Surrogate-model predictions for real and hypothetical materials (not first-principles results).

1. amorphous Ni16Ge16Ga28Se40: ML-r²SCAN with HSE06's shift (remark: a learned potential made the glass; this method failed a lab check) estimated E_Tauc 1.28 eV
2. amorphous Te-As-Sb (39 at.% As and 13 at.% Sb, balance Te): ML-r²SCAN with HSE06's shift (remark: a learned potential made the glass; this method failed a lab check) estimated E_Tauc 0.64 eV
3. amorphous As-Se-Ga (34 at.% Se and 21 at.% Ga, balance As): ML-r²SCAN with HSE06's shift (remark: a learned potential made the glass; this method failed a lab check) estimated E_Tauc 1.19 eV
4. amorphous (Si0.62Te0.38)O2: ML-r²SCAN with HSE06's shift (remark: a learned potential made the glass; this method failed a lab check) estimated E_Tauc 3.94 eV
5. amorphous (Hf0.6Si0.4)O2: ML-r²SCAN with HSE06's shift (remark: a learned potential made the glass; this method failed a lab check) estimated E_Tauc 5.84 eV
6. amorphous lanthanum yttrium hafnium oxide (La0.7Y0.16Hf0.14O1.57): ML-r²SCAN with HSE06's shift (remark: a learned potential made the glass; this method failed a lab check) estimated E_Tauc 5.08 eV
7. amorphous hafnium tantalum silicon oxide (Hf0.55Ta0.31Si0.14O2.155): ML-r²SCAN with HSE06's shift (remark: a learned potential made the glass; this method failed a lab check) estimated E_Tauc 5.01 eV
8. amorphous (Sc0.86Lu0.14)2O3: ML-r²SCAN with HSE06's shift (remark: a learned potential made the glass; this method failed a lab check) estimated E_Tauc 5.35 eV
9. amorphous silicon aluminum boron titanium oxide (Si0.35Al0.25B0.2Ti0.2O1.775): ML-r²SCAN with HSE06's shift (remark: a learned potential made the glass; this method failed a lab check) estimated E_Tauc 4.57 eV
10. amorphous silicon lanthanum aluminum oxide (Si0.5La0.42Al0.08O1.75): ML-r²SCAN with HSE06's shift (remark: a learned potential made the glass; this method failed a lab check) estimated E_Tauc 6.37 eV
11. amorphous Hf60Y30Al10 oxide: ML-r²SCAN with HSE06's shift (remark: a learned potential made the glass; this method failed a lab check) estimated E_Tauc 5.55 eV
12. amorphous Ge14Se54Si32: ML-r²SCAN with HSE06's shift (remark: a learned potential made the glass; this method failed a lab check) estimated E_Tauc 1.90 eV
13. amorphous Si25.8Ti11.1O41.6N21.5: ML-r²SCAN with HSE06's shift (remark: a learned potential made the glass; this method failed a lab check) estimated E_Tauc 3.58 eV
14. amorphous Si59B34Al7 oxide: ML-r²SCAN with HSE06's shift (remark: a learned potential made the glass; this method failed a lab check) estimated E_Tauc 7.91 eV
15. amorphous B22.4Si21.5O15.1N41: ML-r²SCAN with HSE06's shift (remark: a learned potential made the glass; this method failed a lab check) estimated E_Tauc 4.47 eV
16. amorphous Bi-Se-Ge-Si (22 at.% Se, 17 at.% Ge and 15 at.% Si, balance Bi): ML-r²SCAN with HSE06's shift (remark: a learned potential made the glass; this method failed a lab check) estimated E_Tauc 0.61 eV
17. amorphous yttrium tantalum silicon oxide (Y0.56Ta0.34Si0.1O1.89): ML-r²SCAN with HSE06's shift (remark: a learned potential made the glass; this method failed a lab check) estimated E_Tauc 5.11 eV
18. amorphous Si32.7Zr5.3O34.1N27.9: ML-r²SCAN with HSE06's shift (remark: a learned potential made the glass; this method failed a lab check) estimated E_Tauc 3.86 eV
19. amorphous (Sr0.52Ba0.48)O: ML-r²SCAN with HSE06's shift (remark: a learned potential made the glass; this method failed a lab check) estimated E_Tauc 3.45 eV
20. amorphous P24.7Ba10.1O52.2N13: ML-r²SCAN with HSE06's shift (remark: a learned potential made the glass; this method failed a lab check) estimated E_Tauc 5.89 eV
21. amorphous Se-Ga-P-Si (18 at.% Ga, 10 at.% P and 8 at.% Si, balance Se): ML-r²SCAN with HSE06's shift (remark: a learned potential made the glass; this method failed a lab check) estimated E_Tauc 1.78 eV
22. amorphous B65Y32Si3 oxide: ML-r²SCAN with HSE06's shift (remark: a learned potential made the glass; this method failed a lab check) estimated E_Tauc 6.65 eV
23. amorphous Co55Zr45 oxide: ML-r²SCAN with HSE06's shift (remark: a learned potential made the glass; this method failed a lab check) estimated E_Tauc 4.10 eV
24. amorphous Ba34.4Nb12.7O25.9N26.9: ML-r²SCAN with HSE06's shift (remark: a learned potential made the glass; this method failed a lab check) estimated E_Tauc 2.99 eV